ML estimates for known or invented materials (not first-principles results)

ML-hybrid DFT (HSE06) run on Sn3N4 [Fd-3m], S on N's site (remark: further charges may be stable) finished: (+/0) level relative to the valence band maximum = 1.67 eV